# A fitted model's guesses for materials that may not exist (not first-principles results)

With ML-r2SCAN+rVV10, we obtain for Rb₄Li₂U₃TlSn₂Se₁₂ in No. 10 a distance to the next valence band of its spin of 0.151 eV.